According to ML-DFT-r2SCAN, amorphous In56Sn40Ga4 oxide (remark: a learned potential made the glass) has a low-frequency dielectric constant of 15.5.